These calculated values have been blurred a little, so none is exact.

For C in place of As at the interface of In0.25Ga0.75As on GaAs(001) (0.78×10¹⁴ per cm²), the segregation energy (from the interior of GaAs) at the approximate r²SCAN level of theory is about -0.11 eV.
What does approximate r2SCAN+rVV10 with HSE06 band edges give for the valence offset (film less substrate) of Pa-3 SrN2O6(110) on C2/m Zn2V2O7(021)? about -1.48 eV.
If approximate r2SCAN+rVV10 with HSE06 band edges is used for 1L-HfS$_2$/1L-GeBi$_2$Te$_4$, the resulting electron barrier from the lower sheet into the upper is about 0.1 eV.
According to approximate HSE06 + SOC, the electron barrier from the first layer into the second for Si/Si0.75Ge0.25 on Si0.875Ge0.125(110) equals about 0.00 eV.
With approximate r2SCAN+rVV10 with HSE06 band edges, the hole barrier for CoAl$_2$O$_4$(100) (Fd-3m) with a Cu(100) (Fm-3m) overlayer (remark: this method failed a lab check: a barrier's change between two metals on one substrate) is 2.7 eV.
In this work, the segregation energy per defect for a Σ11(113) grain boundary in Ir with H in hole 2 and P for its tight atom at the approximate r2SCAN (VASP, on a learned potential's structure, coarse mesh) level is about -0.91 eV.
The electron barrier from the first layer into the second that approximate HSE06 + SOC assigns to the AlAs/InAlAs (In content 12.5%) heterojunction on GaP$_{0.5}$Sb$_{0.5}$(001) is about -0.03 eV.
Note on a N vacancy next to N-site S in BN (F-43m) (remark: S_N–v_N(0) can rearrange into a lower defect; S_N–v_N can rearrange into a lower defect): metastable transition level below conduction band (0/-1) with approximate HSE06 is about -0.4 eV.
When Se on Si's site next to Te on Si's site in diamond cubic Si (Fd-3m) is treated with approximate HSE06, the binding energy (positive if they attract) (between neutral defects) is about 1.0 eV.
For diffusion of interstitial Si in SrTiO$_3$ (I4/mcm, tetragonal, 4+ charge state), the migration barrier (in all three dimensions) expected from approximate HSE06 is 1.23 eV.
Applied to an O substitutional next to a B substitutional in cubic diamond (C), approximate HSE06 gives the binding energy (positive if they attract) (B_C(-1) + O_C(0) → B_C–O_C(-1)) as about 1.43 eV.
